hexagonal ZnO (P63mc), aluminum atom occupying a zinc lattice site
functional: ML-r2SCAN with HSE06 band edges
remark: further charges may be stable
trap level E_t − E_v (0/+): 2.45 eV

AlB2-type YSi2(10-11)/SiO2(001) [P41212] interface
functional: ML-r2SCAN+rVV10
remark: this method failed a lab check
separation work: 1.65 J/m^2

TiSi on a 6H-SiC(000-1) substrate
functional: ML-r2SCAN with HSE06 band edges
remark: this method failed a lab check
Schottky barrier to the conduction band: 0.94 eV

ErH2 on a ZnO(0001) substrate
functional: ML-r2SCAN meta-GGA
interfacial energy γ: -5.25 J/m^2

monoclinic CsCuPS3 (P21/c)
functional: ML-HSE06 hybrid DFT
estimated energy band gap: 3.31 eV

2L-PbAs2Te4
functional: ML-r2SCAN+rVV10
remark: this method failed a lab check
interfacial work of separation: 0.342 J/m^2

orthorhombic LaScAsHO2 (Immm)
functional: ML-r2SCAN, without spin-orbit coupling, over all directions
m_e*: 0.51 m_0

CuGa2 on an α-Ga2O3(11-20) substrate
functional: ML-r2SCAN with HSE06 band edges
remark: this method failed a lab check
Schottky barrier to the conduction band: 0.53 eV

amorphous La0.6Sm0.4O1.5 on Ge
functional: ML-r2SCAN with hybrid band edges
remark: a learned potential made the glass; this method failed a lab check; 4f levels left out
electron tunneling barrier: 2.60 eV

Fm-3m SrF2(111) on C2/c CaAl4O7(100)
functional: ML-r2SCAN+rVV10 with HSE06 band edges
valence band offset ΔE_v (positive if lower in CaAl4O7): -2.40 eV

manganese in silver at 500 K
functional: ML-r2SCAN meta-GGA
free energy of grain boundary segregation: -0.01 eV

orthorhombic Sr2RuAs (Amm2)
functional: ML-r2SCAN+rVV10
bulk modulus K: 47.4 GPa

InAlAs (In content 43.75%)/In0.3125Al0.6875As0.5Sb0.5, strained to GaSb (001)
functional: ML-HSE06 + SOC
remark: this method failed a lab check
valence band offset ΔE_v (positive if lower in In0.3125Al0.6875As0.5Sb0.5): -0.20 eV

CoSi2(110)/ZrC(100) interface
functional: ML-r2SCAN+rVV10
remark: this method failed a lab check
separation work: 2.57 J/m^2

tetragonal Cd2SiTe4 (I-4)
functional: ML-r2SCAN meta-GGA
formation energy from the elements: -0.34 eV/atom

monoclinic SrSi2As2 (P21/c)
functional: ML-HSE06, on the structure from r2SCAN+rVV10
ε_∞ (HSE06): 10.2

a-Y0.55Ta0.45O1.95
functional: ML-r2SCAN+rVV10
remark: a learned potential made the glass
ρ: 6.79 g cm⁻³

tetragonal AgGa2 (I4/mcm)
functional: ML-r2SCAN meta-GGA
bulk modulus K: 76 GPa

BaCu2O2(001) on CuGaO2(01-12)
functional: ML-r2SCAN+rVV10 with HSE06 band edges
valence band offset ΔE_v (positive if lower in CuGaO2): -0.05 eV

BaCaSb4Se8 (P-4)
functional: ML-HSE06 hybrid DFT
estimated energy band gap: 1.79 eV

monoclinic Cs3Hf3Re3SbN13 (Cc), (0 1 0)-oriented surface, from the bulk band edges
functional: ML-HSE06 hybrid DFT
IP: 4.64 eV

Ba2GeO3 (P-3)
functional: ML-r2SCAN meta-GGA
electronic contribution to the dielectric constant: 4.04

strontium fluorapatite (Sr5(PO4)3F)
functional: ML-r2SCAN meta-GGA
total (electronic + ionic) dielectric constant: 9.0

monoclinic Cs9(CN)2F7 (P2/c)
functional: ML-r2SCAN meta-GGA
estimated energy band gap: 4.56 eV